Estimates for ideal, clean interfaces

| Compound | Functional | Remark | Work of separation [J/m²] |
|---|---|---|---|
| film of Co2AlSi2(01-11) on sodium lutetium sulfide (10-14) | ML-r2SCAN+rVV10 | this method failed a lab check: work of separation | 0.83 |
| Fd-3m TiW(110) [bcc (110)] on I41md TaAs(001) | ML-r2SCAN+rVV10 | - | 4.81 |
| film of iron platinum (001) on Ba3TiS5(001) | ML-r2SCAN+rVV10 | this method failed a lab check: work of separation | 1.06 |
| film of TiRu(100) on antimony telluride (0001) | ML-r2SCAN+rVV10 | this method failed a lab check: work of separation | 2.53 |
| Pm-3m LaSn3(100) on P-43m Cu3TaS4(100) | ML-r2SCAN+rVV10 | this method failed a lab check: work of separation | 1.23 |
| film of YGe(010) on niobium arsenide (103) | ML-r2SCAN+rVV10 | - | 1.93 |
| film of Ir3Si(101) on Pd3Te2(010) | ML-r2SCAN+rVV10 | - | 2.61 |
| film of rubidium trisulfide (110) on Cu2MgSiSe4(010) | ML-r2SCAN+rVV10 | - | 0.43 |